According to ML-r2SCAN+rVV10, ZnBe3O4 (P-43m) has a modulus of elasticity in shear of 118 GPa. At the ML-r²SCAN level, Sc6SnP2S3 (C2/m) shows a modulus of elasticity in shear of 59 GPa. At the ML-GGA-PBEsol level, MgBiGe (Pnma) shows a modulus of elasticity in shear of 12.3 GPa. At the ML-r2SCAN+rVV10 level, Cu3TaSeS3 (R3m) shows a modulus of elasticity in shear of 28.5 GPa. According to ML-r2SCAN+U, Cs3HS2O8 (P1) has a modulus of elasticity in shear of 9.5 GPa. According to ML-r2SCAN+rVV10, Co2Ni5Ga4Sn4 (Cc) has a modulus of elasticity in shear of 64 GPa. At the ML-r2SCAN+rVV10 level, Al12C5S8 (I-4) shows a modulus of elasticity in shear of 64 GPa. According to ML-r²SCAN, Ta2Ni3Cu (P6_3/mmc) has a modulus of elasticity in shear of 98 GPa. At the ML-r²SCAN level, Ti7Ni2Ga (P42/nmc) shows a modulus of elasticity in shear of 58 GPa. According to ML-r2SCAN+U+rVV10, trizinc tellurate (Ia-3) has a modulus of elasticity in shear of 58 GPa. According to ML-r²SCAN, Mn2Nb2O7 (C2/m) has a modulus of elasticity in shear of 29.3 GPa. At the ML-r2SCAN+rVV10 level, C36H34N2NiO6 (P-1) shows a modulus of elasticity in shear of 6.6 GPa.